Bi₂SnTe₄ [No. 166]
functional: ML-r2SCAN+rVV10
remark: without LO-TO splitting
ω_max(Γ): 141 cm^-1

Tb2Y3Sc5S14 [Cm]
functional: ML-r2SCAN
remark: without LO-TO splitting
ω_max(Γ): 357 cm^-1

Sr(BrO₃)₂·H₂O [No. 15]
functional: ML-r2SCAN
remark: without LO-TO splitting
ω_max(Γ): 3768 cm^-1

VMnCo2 [Fm-3m]
functional: ML-r2SCAN
remark: without LO-TO splitting
ω_max(Γ): 278 cm^-1

K₃B₆O₁₀Cl [No. 160]
functional: ML-r2SCAN
remark: without LO-TO splitting
ω_max(Γ): 1436 cm^-1

V₂Co₂O₇ [No. 12]
functional: ML-r2SCAN+U
remark: without LO-TO splitting
ω_max(Γ): 944 cm^-1

CdAlCsClF₅ [No. 2]
functional: ML-r2SCAN+rVV10
remark: without LO-TO splitting
ω_max(Γ): 672 cm^-1

SnCu2GeTeS3 [P1]
functional: ML-r2SCAN
remark: without LO-TO splitting
ω_max(Γ): 332 cm^-1

IrLaBa₃O₆ [No. 167]
functional: ML-r2SCAN
remark: without LO-TO splitting
ω_max(Γ): 534 cm^-1

Hg₇Ba₂F₁₈ [No. 2]
functional: ML-r2SCAN
remark: without LO-TO splitting
ω_max(Γ): 427 cm^-1

FeKSe₂ [No. 15]
functional: ML-r2SCAN
remark: without LO-TO splitting
ω_max(Γ): 302 cm^-1

orthorhombic perovskite GaGdO₃
functional: ML-r2SCAN
remark: without LO-TO splitting
ω_max(Γ): 670 cm^-1